tetragonal Nb5Ru3 (P4/n) by ML-DFT-r2SCAN => formation energy -0.25 eV/atom